A fitted model's guesses for possibly hypothetical materials (not calculations).

At the ML-r2SCAN+U level, ordered CsK1.5Li0.5TiF6 (space group #2) shows a CBM effective mass of 36 m_e. At the ML-r²SCAN level, ZrTe3 on a Ge(111) substrate shows a γ_int of 0.47 J m⁻². According to ML-r2SCAN+rVV10, Ca(111) in contact with corundum-structured In2O3(11−20) (remark: this method failed a lab check) has a W_sep of 3.11 J m⁻². According to ML-r²SCAN, non-crystalline SiO2-In2O3 (molar ratio 95.8:4.2) (remark: a learned potential made the glass) has an εs of 4.35. According to ML-r²SCAN, TcMg2LiN4 (space group #31) has a r2SCAN electronic dielectric constant of 5.20. According to ML-r2SCAN+rVV10, amorphous Si0.65P0.22B0.13O2.045 (remark: a learned potential made the glass) has a Young's modulus of elasticity of 56 GPa. According to ML-r2SCAN on a learned potential's paths, In vacancy diffusion in GaIn2F8 (space group #12) (path: the easiest) has a barrier height for migration of 1.17 eV. According to ML-r2SCAN and HSE06, Gd2Mg2O3S2 (space group I4/mmm) has a total (electronic + ionic) dielectric constant of 21.0.